About these data: all values are estimated by a machine-learned model of the named method and are neither calculated nor measured. Some random noise has been added.

Next is the TiN(001)/Mo-terminated Mo2B(001) boundary decorated with a sheet density of 9.8e14 sulfur atoms per cm² (remark: this method has passed no lab check, and failed one on pairs that react), where surrogate r2SCAN+rVV10 puts the interfacial work of separation at 1.25 J/m^2.
[surrogate HSE06 hybrid DFT] The binding energy (positive if they attract) (between neutral defects) for a lithium atom occupying a germanium lattice site complexed with an interstitial tungsten atom in zinc-blende SiGe (long-range-ordered alloy) is 1.99 eV.
The surrogate HSE06 hybrid DFT prediction for the association energy (neutral pair from neutral constituents, positive means attraction) of a Nb–Ni defect pair (Nb_{Si}–Ni_{Ge}) in zinc-blende Si0.5Ge0.5 (ordered arrangement of the alloy atoms) is 1.85 eV.
Turning to Ni2B(101) covered first with a sheet density of 8.6e14 sulfur atoms per cm² and then with Rh(111) (remark: this method has passed no lab check, and failed one on pairs that react), the surrogate r2SCAN+rVV10 relaxed work of separation (impurity left on the energetically preferred surface) amounts to 2.12 J/m^2.
